Output of a DFT surrogate for possibly hypothetical materials

- rhombohedral AlGe8As (space group R3m), (01-18) surface: ML-r²SCAN+rVV10 surface energy 1.23 J/m2
- rhombohedral Sr2NBr (10-14)/orthorhombic Ba2PdF6 (100): ML-r²SCAN+rVV10 with HSE06 band edges valence offset (film less substrate) 2.42 eV